# Estimates from a network trained on simulations

Within ML-r2SCAN with hybrid band edges, amorphous Sr0.8Ga0.2O1.1 on Si (remark: a learned potential made the glass; this method failed a lab check) is found to have an electron injection barrier of 0.90 eV.